Predictions of a model fitted to DFT for real and hypothetical materials (not first-principles results)

According to an ML model of the study of a defect (r²SCAN+rVV10, against HSE06's band edges, with one trapped carrier's self-interaction removed), Na on Sr's site in Sr4TeSe3 [Pmm2] (remark: further charges may be stable) has an E_form (mid-gap Fermi level, growth conditions favoring the defect) of 0.0 eV.
At the ML-r²SCAN with HSE06 band edges level, a missing In atom (VIn) in AgIn4Li3Se8 [P1] (optimal growth conditions for forming the defect) (remark: further charges may be stable) shows a formation energy ΔEf with the Fermi level at the center of the bandgap of 2.3 eV.
At the ML-r²SCAN with HSE06 band edges level, O substituting for F (OF) in Mg3Ba2F10 [C2/m] (optimal growth conditions for forming the defect) (remark: further charges may be stable) shows a formation energy ΔEf with the Fermi level at the center of the bandgap of 1.4 eV.
According to ML-r²SCAN with HSE06 band edges, Ta on Cd's site in K2Cd(H2P2O7)2·2H2O [P-1] (in the growth that favours it most) (remark: further charges may be stable) has a formation energy ΔEf with the Fermi level at the center of the bandgap of 1.9 eV.
At the ML-r²SCAN with HSE06 band edges level, a missing Ag atom (VAg) in AgBS2 [I-42d] (optimal growth conditions for forming the defect) (remark: further charges may be stable) shows a formation energy ΔEf with the Fermi level at the center of the bandgap of -0.5 eV.
At the ML-r²SCAN with HSE06 band edges level, N substituting for O (NO) in lanthanum oxyselenide (La2O2Se) [P-3m1] (optimal growth conditions for forming the defect) (remark: further charges may be stable) shows a formation energy ΔEf with the Fermi level at the center of the bandgap of 0.3 eV.
At the ML-r²SCAN with HSE06 band edges level, Cl substituting for O (ClO) in Lu6Si4O17 [P2/c] (optimal growth conditions for forming the defect) (remark: further charges may be stable) shows a formation energy ΔEf with the Fermi level at the center of the bandgap of 1.2 eV.
At the ML-r²SCAN with HSE06 band edges level, P vacancy in AlPO4 [P6222] (in the growth that favours it most) (remark: further charges may be stable) shows a formation energy ΔEf with the Fermi level at the center of the bandgap of 7.0 eV.
According to ML-r²SCAN with HSE06 band edges, Ni at an interstitial site (Ni(i)) in TeSO6 [C2/m] (optimal growth conditions for forming the defect) (remark: further charges may be stable) has a formation energy ΔEf with the Fermi level at the center of the bandgap of 0.5 eV.
According to ML-r²SCAN with HSE06 band edges, a Se antisite on the vanadium site (Se(V)) in V4MgSe8 [F-43m] (optimal growth conditions for forming the defect) (remark: further charges may be stable) has a formation energy ΔEf with the Fermi level at the center of the bandgap of 1.7 eV.
At the ML-r²SCAN+rVV10 with HSE06 band edges level, a missing Hg atom (VHg) in Hg2ZnTe3 [Cc] (optimal growth conditions for forming the defect) (remark: further charges may be stable) shows a formation energy ΔEf with the Fermi level at the center of the bandgap of 0.9 eV.
At the ML-r²SCAN with HSE06 band edges level, Y on Ba's site in BaPt2S4 [P21/m] (in the growth that favours it most) (remark: further charges may be stable) shows a formation energy ΔEf with the Fermi level at the center of the bandgap of 1.6 eV.
According to ML-r²SCAN with HSE06 band edges, N substituting for O (NO) in α-dibismuth trimolybdenum dodecaoxide (optimal growth conditions for forming the defect) (remark: further charges may be stable) has a formation energy ΔEf with the Fermi level at the center of the bandgap of 3.3 eV.
According to an ML model of the study of a defect (r²SCAN, against HSE06's band edges), Cd substituting for Al (CdAl) in ordered In0.5Al0.5P [P3m1] (remark: further charges may be stable) has an E_form (mid-gap Fermi level, growth conditions favoring the defect) of 0.1 eV.
According to ML-r²SCAN+rVV10 with HSE06 band edges, Cu substituting for Cd (CuCd) in ordered Mg0.4Cd0.6Se [I-4m2] (optimal growth conditions for forming the defect) (remark: further charges may be stable) has a formation energy ΔEf with the Fermi level at the center of the bandgap of 0.5 eV.
At the ML-r²SCAN with HSE06 band edges level, interstitial Sr in Sr2SF2 [I4/mmm] (in the growth that favours it most) (remark: further charges may be stable) shows a formation energy ΔEf with the Fermi level at the center of the bandgap of 3.7 eV.